Within ML-DFT (r2SCAN), glassy Co₆₈B₂₇C₅ (at.%) (remark: a learned potential made the glass) is found to have a formation energy of 0.05 eV per atom.
amorphous Zr42Al26Si17Ti15 oxide was studied in ML-r²SCAN+rVV10 (remark: a learned potential made the glass), where its formation energy equals -3.37 eV per atom.
Si₀.₄₆Ti₀.₄₂Sr₀.₁₂O₁.₂₁N₀.₄₅ glass was studied in ML-r²SCAN+rVV10 (remark: a learned potential made the glass), where its formation energy equals -2.64 eV per atom.
glassy Fe₈₅Zr₇C₈ (at.%) was studied in ML-DFT (r2SCAN) (remark: a learned potential made the glass), where its formation energy equals 0.13 eV per atom.
Within ML-r²SCAN+rVV10, (Ta₂O₅)₀.₄₆(MgO)₀.₄₁₃(Y₂O₃)₀.₁₂₇ glass (remark: a learned potential made the glass) is found to have a formation energy of -3.17 eV per atom.
SnO₂–In₂O₃–ZnO glass (61.7 mol% SnO₂, 14.3 mol% In₂O₃, 24 mol% ZnO) was studied in ML-r²SCAN+rVV10 (remark: a learned potential made the glass), where its formation energy equals -1.73 eV per atom.
Within ML-r²SCAN+rVV10, S₁₉H₈₁ glass (at.%, 2.525 g/cm3) (remark: a learned potential made the glass) is found to have a formation energy of 0.01 eV per atom.
amorphous La70Hf30 oxynitride with 50% N was studied in ML-r²SCAN+rVV10 (remark: a learned potential made the glass), where its formation energy equals -2.59 eV per atom.
glassy W₅₂Ir₆Al₆Si₃₆ (at.%) was studied in ML-DFT (r2SCAN) (remark: a learned potential made the glass), where its formation energy equals 0.06 eV per atom.
(Al₂O₃)₀.₅₄₆(SnO₂)₀.₃₁₉(Lu₂O₃)₀.₀₈₄(Ga₂O₃)₀.₀₅ glass was studied in ML-r²SCAN+rVV10 (remark: a learned potential made the glass), where its formation energy equals -2.86 eV per atom.
Al₂O₃–In₂O₃ glass (56 mol% Al₂O₃, 44 mol% In₂O₃) was studied in ML-r²SCAN+rVV10 (remark: a learned potential made the glass), where its formation energy equals -2.57 eV per atom.
Hf₀.₇₇Si₀.₂₃O₀.₈₆N₀.₇₆ glass was studied in ML-r²SCAN+rVV10 (remark: a learned potential made the glass), where its formation energy equals -2.58 eV per atom.
Within ML-r²SCAN+rVV10, Al₀.₄₇Zn₀.₃₇Ba₀.₁₆O₀.₆₇N₀.₃₈ glass (remark: a learned potential made the glass) is found to have a formation energy of -2.04 eV per atom.
Within ML-r²SCAN+rVV10, Ge₄Sb₄₁Se₉S₄₆ glass (at.%) (remark: a learned potential made the glass) is found to have a formation energy of -0.17 eV per atom.
amorphous Al87Mg13 oxynitride with 5% N was studied in ML-r²SCAN+rVV10 (remark: a learned potential made the glass), where its formation energy equals -3.09 eV per atom.
Fe₃₁Ba₂₂Te₂₉Se₁₈ glass (at.%) was studied in ML-r²SCAN+rVV10 (remark: a learned potential made the glass), where its formation energy equals -0.77 eV per atom.
amorphous Y53Bi27Ca20 oxide was studied in ML-r²SCAN+rVV10 (remark: a learned potential made the glass), where its formation energy equals -2.99 eV per atom.
Zr₅₂H₄₈ glass (at.%, 2.086 g/cm3) was studied in ML-r²SCAN+rVV10 (remark: a learned potential made the glass), where its formation energy equals -0.46 eV per atom.
La₅₅N₄₅ glass (at.%, 2.564 g/cm3) was studied in ML-r²SCAN+rVV10 (remark: a learned potential made the glass), where its formation energy equals -1.31 eV per atom.
Si₅₂N₃₄H₁₄ glass (2.048 g/cm3) was studied in ML-r²SCAN+rVV10 (remark: a learned potential made the glass), where its formation energy equals -0.47 eV per atom.
(HfO₂)₀.₄₇₁(ZrO₂)₀.₃₇₉(La₂O₃)₀.₁₄₉ glass was studied in ML-r²SCAN+rVV10 (remark: a learned potential made the glass), where its formation energy equals -3.75 eV per atom.
Ge₅₁As₅Te₄₄ glass (at.%) was studied in ML-r²SCAN+rVV10 (remark: a learned potential made the glass), where its formation energy equals 0.08 eV per atom.
glassy Al₆₃Si₁₂B₂₅ (at.%) was studied in ML-DFT (r2SCAN) (remark: a learned potential made the glass), where its formation energy equals 0.08 eV per atom.
Within ML-r²SCAN+rVV10, (WO₃)₀.₇₈(Bi₂O₃)₀.₂₂ glass (remark: a learned potential made the glass) is found to have a formation energy of -2.05 eV per atom.
(In₂O₃)₀.₃₆₁(Ga₂O₃)₀.₂₁₃(SnO₂)₀.₃₆₁(P₂O₅)₀.₀₆₆ glass was studied in ML-r²SCAN+rVV10 (remark: a learned potential made the glass), where its formation energy equals -1.91 eV per atom.
(HfO₂)₀.₄₃₄(In₂O₃)₀.₂₁(Ga₂O₃)₀.₁₈₉(SiO₂)₀.₁₆₈ glass was studied in ML-r²SCAN+rVV10 (remark: a learned potential made the glass), where its formation energy equals -2.63 eV per atom.
Within ML-DFT (r2SCAN), amorphous Hf47Ni53 (remark: a learned potential made the glass) is found to have a formation energy of -0.37 eV per atom.
Within ML-r²SCAN+rVV10, Cu₄₂Si₃₀H₂₈ glass (at.%, 2.447 g/cm3) (remark: a learned potential made the glass) is found to have a formation energy of 0.21 eV per atom.
(HfO₂)₀.₆₀₄(ZrO₂)₀.₂₆(MgO)₀.₀₉₄(Al₂O₃)₀.₀₄₂ glass was studied in ML-r²SCAN+rVV10 (remark: a learned potential made the glass), where its formation energy equals -3.63 eV per atom.
Within ML-r²SCAN+rVV10, amorphous Au90Ti10 oxide (remark: a learned potential made the glass) is found to have a formation energy of -0.84 eV per atom.
Within ML-r²SCAN+rVV10, Hf₀.₄₅Zr₀.₃₉La₀.₁₆O₁.₁₉N₀.₄₉ glass (remark: a learned potential made the glass) is found to have a formation energy of -3.10 eV per atom.
Within ML-r²SCAN+rVV10, amorphous Ga66Sn20W14 oxide (remark: a learned potential made the glass) is found to have a formation energy of -1.98 eV per atom.